- amorphous Al41Hf33Y26 oxide: ML-r2SCAN+rVV10 (remark: a learned potential made the glass) ΔEf -3.59 eV atom⁻¹
- a-Ti0.44Si0.29Y0.27O1.86: an ML model of a learned potential mass per unit volume 3.99 g/cm³